Estimated by a model fitted to DFT

According to ML-estimated r²SCAN+rVV10, the P-4m2 InGaAs2(100) [zincblende (110)]/Pnma SrSnO3(001) interface has a W_sep of 1.39 J/m2.